The following values are all machine-learning estimates of the named functional's results, rather than calculations or measurements. Some random noise has been added.

If ML-predicted HSE is used for the Hf_{i}-Pd_{Al} complex in corundum (alumina), the resulting pair binding energy for neutral defects (> 0 is attractive) is 6.49 eV.
Checked the ML-predicted HSE binding energy (neutral defects, positive if bound) for a complex of Cl on the N site and a Ti interstitial defect in boron nitride (BN) (F-43m) and got 0.8 eV.
In the case of the Al(i)-Co(i) complex in CuAu-I ordered In0.5Ga0.5As (compositionally ordered alloy), the binding energy for neutral pair from neutral constituents (positive = bound) from ML-predicted HSE is 1.12 eV.
If ML-predicted HSE is used for La on Ga's site next to N on P's site in zinc-blende GaP (F-43m), the resulting pair binding energy (positive if bound) for neutral defects is 1.80 eV.
The ML-predicted HSE prediction for the binding energy of the complex (isolated defects minus complex) for neutral defects of a N dopant on a C site next to a Cr dopant on a Si site (N_{C}–Cr_{Si}) in 3C-CSi is 2.43 eV.
The ML-predicted HSE functional places the binding energy of the complex (neutral defects, positive if bound) for Mn on Ga's site next to interstitial Cr in wurtzite GaN (P63mc) at 2.5 eV.
The short answer is that the ML-predicted HSE binding energy (positive if they attract) (between neutral defects) for an Al_Ca-Hf_i pair in fluorite CaF2 is about 0.6 eV.
Q: What is the ML-predicted HSE association energy for neutral pair from neutral constituents (positive if bound) for Ba at the Ti position complexed with the Pt interstitial (Ba_Ti–Pt_i) in rutile (TiO2)? A: about 4.1 eV.
Using ML-predicted HSE, we find that the association energy (neutral pair from neutral constituents, > 0 is attractive) for a zinc vacancy complexed with a selenium atom occupying an oxygen lattice site (VZn–SeO) in indium gallium zinc oxide InGaZnO₄ (P2/m, an ordered alloy) is 2.92 eV.
